Be₂SiON₂ (space group Cmc2₁, No. 36) by ML-r2SCAN => high-frequency dielectric constant ε_∞ (r2SCAN) 3.74